The ML-estimated characteristic Debye temperature associated with NiSn$_4$ is 294 K.
EuOs$_4$P$_{12}$ features an ML-estimated Debye temperature of 486 K.
VBGa, ML-estimated Debye characteristic temperature: 542 kelvins (RT)
In contrast, GdOsP has an ML-estimated Debye temperature θ_D of 299 kelvin.
Quick answer: Pd0.7Pt0.3 has a room-temperature ML-estimated Debye temperature of 271 K.
LaPdGe [Pnma]; ML-estimated θ_D; 220 K
Example 2.3. CrSCl has an ML-estimated characteristic Debye temperature of 330 K.
Ti(WO$_4$)$_2$ is associated with an ML-estimated Debye temperature θ_D of 365 kelvins.
The ML-estimated Debye temperature exhibited by Cs$_{0.4}$Ba$_{0.6}$Pt$_2$ (No. 227) is 171 K.
Hf$_5$Ga$_{0.53}$Mn$_{0.9}$In$_{2.1}$ (No. 193), ML-estimated Debye temperature θ_D: 220 K (RT)
ML-estimated θ_D [LaCd$_2$] = 167 kelvin
One useful number: Nb5Ni6Sn2B4 has an ML-estimated Debye temperature of 443 kelvin.